Estimated by a model fitted to DFT

With surrogate HSE06, we obtain for the (Au_Si–Nᵢ) defect complex in Si a binding energy Eb (> 0 is attractive) for Au_Si× + Nᵢ× -> (Au_Si-Nᵢ)× of 1.46 eV.
With ML-predicted HSE06, we obtain for the (Cu_Hf–Sr_Hf) defect complex in monoclinic HfO₂ (space group P2₁/c) (remark: shallow levels aren't counted) a charge-state transition level (-/2-) referenced to the VBM of 1.61 eV.
Calculations on the (Ba_In–Ga_Zn) defect complex in monoclinic ZnGaInO₄ (space group P2/m) (ordered alloy structure) with ML-HSE06 yield a binding energy Eb (> 0 is attractive) for Ba_In• + Ga_Zn• -> (Ba_In-Ga_Zn)•• of -0.15 eV.
With ML-predicted r2SCAN, we obtain for migration of the Ni_B–V_B pair in zinc blende BAs (2+ charge state) a migration barrier of 3.71 eV.